Estimates, from a fitted model

Exercise 4. Use the fact that the ML-estimated ionization energy of Cs3.8Tl0.2YbI6 is 4.42 electron volts.